Estimates for ideal, clean interfaces

[ML-predicted r²SCAN+rVV10] P-43m Cu3VS4(110) on Pm-3m SrTiO3(110): W_sep = 0.9 J m⁻²
[ML-predicted r²SCAN+rVV10] Al3Sc(111) on BaO-ended BaSnO3(001) (cubic perovskite structure) (remark: this method failed a lab check: a work of adhesion's change between two substrates): W_sep = 0.9 J m⁻²